Properties predicted by machine learning for materials that may not exist (not first-principles results):

Calculations on CoRuS₂ (P-4m2) with ML-r2SCAN+rVV10 yield a highest plasma frequency of 4.36 eV.
Calculations on KMn₃In₆Rh₁₃Au₄ (P-6m2) with ML-r2SCAN meta-GGA yield a highest plasma frequency of 3.71 eV.
With ML-r2SCAN meta-GGA, we obtain for SrNi₃C (I4mm) a highest plasma frequency of 2.41 eV.
Calculations on NbNiC₂ (Amm2) with ML-r2SCAN meta-GGA yield a highest plasma frequency of 4.41 eV.
With ML-r2SCAN meta-GGA, we obtain for La₂Y₄GaP₅ (P-1) a highest plasma frequency of 2.47 eV.
With ML-r2SCAN meta-GGA, we obtain for GeAl₅ (R-3c) a highest plasma frequency of 10.12 eV.
With ML-r2SCAN meta-GGA, we obtain for MnGaCu₄GeS₂ (R-3) a highest plasma frequency of 3.14 eV.
With ML-r2SCAN meta-GGA, we obtain for Sr₁₄In₄Bi₂₁Sb₇Ir₃₁ (P1) a highest plasma frequency of 2.52 eV.
Calculations on Sr₂Rh₂SbP (P-6m2) with ML-r2SCAN meta-GGA yield a highest plasma frequency of 5.26 eV.
With ML-r2SCAN meta-GGA, we obtain for Se₅SrMg₆ (Immm) a highest plasma frequency of 3.11 eV.
Calculations on Co₃Rh₂Al₈ (Cmmm) with ML-r2SCAN meta-GGA yield a highest plasma frequency of 4.71 eV.
Calculations on La₄SbTe₃ (I4/mmm) with ML-r2SCAN+rVV10 yield a highest plasma frequency of 4.43 eV.
Calculations on Sc₅Sb₄S (I4/mmm) with ML-r2SCAN meta-GGA yield a highest plasma frequency of 3.04 eV.
With ML-r2SCAN meta-GGA, we obtain for MgFe₄Rh₅ (P4/mmm) a highest plasma frequency of 4.65 eV.
With ML-r2SCAN meta-GGA, we obtain for Mg₇Zr₃NiBIr₂ (P4/mmm) a highest plasma frequency of 3.41 eV.
Calculations on SmPdSi (Pnma) with ML-r2SCAN meta-GGA yield a highest plasma frequency of 4.04 eV.